Surrogate-model predictions

Si2N2O [Cmc21], substitutional Cl on the O site adjacent to one In atom in place of a host Si atom | ML-predicted HSE06 (remark: shallow levels aren't counted) | E_C − ε(0/-2): 1.36 eV
α-Al2O3, Cl occupying one O site adjacent to Fe substituting for Al | ML-predicted HSE06 (remark: shallow levels aren't counted) | +1/0 transition level relative to the CBM (downward): 4.52 eV
wurtzite GaN, Ga_N-Cu_i pair | surrogate HSE06 (remark: shallow levels aren't counted) | transition level below conduction band (0/-1): 0.79 eV
monoclinic HfO2, Nb_Hf-Hf_i pair | estimated HSE06 (remark: shallow levels aren't counted) | CBM-referenced depth of ε(+5/+4): 2.93 eV
anatase TiO2, La_Ti substitution next to a S_O substitution | ML-predicted HSE06 (remark: shallow levels aren't counted) | energy of the +7/+5 transition below the conduction band bottom: 2.35 eV
bulk 2H-WS2, aluminum replacing a tungsten atom paired with a C_W substitution | ML-HSE06 (remark: shallow levels aren't counted) | depth of the -1/-2 level below the CBM: 0.92 eV
3C-SiC, complex of lithium at a carbon site and a nitrogen atom occupying a carbon site | surrogate HSE06 (remark: shallow levels aren't counted) | CBM-referenced depth of ε(+2/+1): 1.76 eV
2H-WSe2 [P63/mmc], single Nb atom replacing W directly beside F at an interstitial site | ML-HSE06 (remark: shallow levels aren't counted) | CBM-referenced depth of ε(-1/-2): 1.1 eV